Compound & Space group & Case & Functional & Remark & Result \\
\hline
cubic V$_3$Sn(100)/rhombohedral InBO$_3$(10$\bar{1}$1) junction & - & - & ML-r2SCAN+rVV10 & this method failed a lab check & interfacial work of separation 2.49 J/m^2 \\
La4GeTeS2 & P2/m & - & ML-r2SCAN+rVV10 & - & estimated VBM–CBM gap 0.00 eV \\
SrSiO$_3$ & Pnma & pair of Si_Sr and Sr_Si antisite defects, charge: 0 & ML-DFT-r2SCAN & - & ΔE for site exchange of a nearby atom pair 6.96 eV \\
In$_x$Ga$_{1-x}$As (x = 0.5)/Zn$_x$Cd$_{1-x}$S (x = 0.5) heterostructure, (110) orientation, at the in-plane lattice constant of InP & - & - & ML-HSE06 + spin-orbit coupling & this method failed a lab check & VBO (first layer − the second layer) 1.27 eV \\
amorphous B77Si23 oxynitride with 16% N & - & - & ML-r2SCAN+rVV10 & a learned potential made the glass & Young's modulus of elasticity 46.4 GPa \\
In$_{0.1875}$Ga$_{0.8125}$As$_{0.125}$Sb$_{0.875}$/In$_x$Al$_{1-x}$As (x = 0.3125) heterostructure, (001) orientation, at the in-plane lattice constant of GaAs & - & - & ML-HSE06 + spin-orbit coupling & this method failed a lab check & VBO (first layer − the second layer) 1.38 eV \\
a-Al$_2$O$_3$ with a NiBa overlayer & - & - & ML-DFT-r2SCAN & a learned potential made the glass; this method failed a lab check & gate electrode EWF 3.27 eV \\
Ba2H4XeBr2 & Pnma & Ba migration by the vacancy mechanism, charge: 2, path: the easiest & ML-HSE06 on a learned potential's paths & - & migration energy barrier 1.06 eV \\
Nb3Cr5Co3Cu2H2 & Amm2 & - & ML-DFT-r2SCAN & - & K$_0$ 150 GPa \\
FrTl$_2$F$_7$ & Cmmm & - & ML-r2SCAN+rVV10 & - & valence-band hole effective mass 4.3 m_0 \\
ThMg$_3$Se$_5$ (111) & Cmcm & - & ML-r2SCAN+rVV10 & - & surface energy per unit area 0.66 J/m^2 \\
AgScO$_2$ & P4$_2$/mcm & - & ML-r2SCAN+rVV10 & - & elastic shear modulus 34.2 GPa \\
Zn$_{0.875}$Mg$_{0.125}$S$_{0.9375}$Te$_{0.0625}$/AlP$_{1-x}$Sb$_x$ (x = 0.0625) heterostructure, (110) orientation, at the in-plane lattice constant of GaP & - & - & ML-HSE06 + spin-orbit coupling & this method failed a lab check & VBO (first layer − the second layer) -0.79 eV \\
AgMgUS$_4$ & Imma & - & ML-DFT-r2SCAN & without LO-TO splitting & ω$_{max}$(Γ) 367 1/cm \\
PtO$_2$Cl$_2$ (112) & P$\bar{1}$ & - & ML-r2SCAN+rVV10 & - & surface energy per unit area 0.28 J/m^2 \\
amorphous La56Hf36C8 oxynitride with 23% N & - & - & ML-r2SCAN+rVV10 & a learned potential made the glass & E$_{form}$ -3.17 eV per atom \\
a-SiO$_2$/(Ba,Tm)O$_x$/a-HfO$_2$ (Ba:Tm = 50:50 in the interlayer) & - & - & ML-DFT-r2SCAN & a learned potential made the glass; this method failed a lab check; the HfO2 is largely crystalline & shift in threshold voltage -0.888 V \\
Ni$_3$Sb$_4$O$_6$Cl$_6$ & I$\bar{4}$3m & pair of Ni_Sb and Sb_Ni antisite defects, charge: 0 & ML-r2SCAN+U & - & ΔE for site exchange of a nearby atom pair 2.71 eV \\
a-Al$_2$O$_3$ with a LuY overlayer & - & - & ML-DFT-r2SCAN & a learned potential made the glass & ideal work of separation with unrelaxed surfaces 4.34 J/m^2 \\
Ac6N5F & C2/m & - & ML-DFT-PBEsol & - & K$_0$ 105 GPa \\
Tl$_2$W$_2$O$_7$ & P2$_1$/c & - & ML-DFT-r2SCAN & without LO-TO splitting & ω$_{max}$(Γ) 938 1/cm \\
CdBi3 & R-3m & (0001) surface & ML-RPBE & - & nitrogen adsorption energy calculated with the RPBE functional 1.68 eV \\
Ti$_5$TaRh$_2$ & I4/mmm & - & ML-DFT-r2SCAN & - & formation energy from the elements -0.43 eV per atom \\
Mg$_2$Er$_2$Se$_3$S$_2$ & P$\bar{3}$m1 & - & ML-DFT-r2SCAN & - & elastic shear modulus 24.9 GPa \\
Pd$_5$B$_2$ on AlGaN$_2$(0001) & - & - & ML-r2SCAN with HSE06 band edges & this method failed a lab check & n-type Schottky barrier height 2.05 eV \\
amorphous Sb57Ge8Te35 & - & - & ML-r2SCAN with HSE06's shift & a learned potential made the glass; this method failed a lab check & estimated optical band gap E$_g$ from the Tauc plot 0.31 eV \\
K$_6$Rb$_5$GeSe$_3$F$_9$ & I4$_1$/acd & - & ML-DFT-r2SCAN & - & valence-band hole effective mass 4.2 m_0 \\
Al$_4$SnSb$_2$Se & I$\bar{4}$2m & temperature: 300 & ML-DFT-r2SCAN & - & average lattice thermal conductivity κ$_L$ at 300 K without isotope scattering (Boltzmann transport equation, r2SCAN) 22.6 W m-1 K-1 \\
crystalline NiRh on amorphous ZrO2 & - & - & ML-DFT-r2SCAN & a learned potential made the glass; this method failed a lab check & gate electrode EWF 4.72 eV \\
Li$_6$La$_4$Fe$_3$As$_5$W$_2$ & Pm & - & ML-r2SCAN+rVV10 & - & estimated VBM–CBM gap 0.00 eV \\
Ca$_3$P$_4$O$_{13}$ & P4$_2$/nmc & - & ML-r2SCAN, averaged at 300 K, over all directions & - & average hole effective mass 6.7 m_0 \\
Mn$_{19}$As$_5$ (114) & P2/m & - & ML-DFT-r2SCAN & - & vacuum work function 4.09 eV \\